Estimates, from a fitted model

Columns: ML-estimated Debye temperature Θ_D [K]; ML-estimated incompressibility [GPa]; ML-estimated formation enthalpy [eV/atom]; ML-estimated mean atomic volume [Å³ per atom]; ML-estimated melting point T_m [kelvins]
Al2Mo5P: 440 229 -0.34 14.48 2082
YbSi10Os2: 480 154 -0.36 15.29 1626
MnAl0.96Sn0.04Cu2: 350 110 -0.17 13.23 1305
Os4P12Sr: 500 185 -0.60 15.60 1809
Ba0.92Ni4Sb9.28Si2.72: 280 82 -0.33 21.9 1189
LuW6Ge6 (P6/mmm): 400 210 -0.16 15.86 2032
LaRuVO: 290 128 -1.5 16.41 1785
SiTaTm: 290 124 -0.67 19.35 2351
Ca0.95Ba0.05F2: 480 80 -4.3 13.92 1590
Ba3MgPtO6: 350 113 -2.5 15.36 1897
Mo1.89Pt1.11: 370 284 -0.25 15.27 2115
ZnPdP2O7: 400 70 -2.1 11.92 1172
Ru0.3Fe0.7: 470 198 0.06 12.42 1697
NdB3Rh: 470 173 -0.66 11.86 2041
PbHf0.28Ti0.72Fe0.009O3: 300 83 -2.6 13.18 1402
VTe1.74Se0.26: 170 39.3 -0.44 24.0 1178
Ru0.27Fe1.73P: 480 188 -0.50 11.40 1503
Pd3H2: 290 174 -0.10 9.67 1158
NaPbGe: 160 32.7 -0.16 26.2 687
Si13As2: 530 83 -0.06 20.1 1388
TaMo0.34Nb0.66Te4: 180 43.2 -0.42 26.0 1458
Ta3Pd (Pm-3n): 270 233 -0.19 17.14 2279
La3Cu8Sb4: 260 84 -0.53 19.83 1477
BaCu2SnS0.8O3.2: 310 76 -1.6 16.25 1356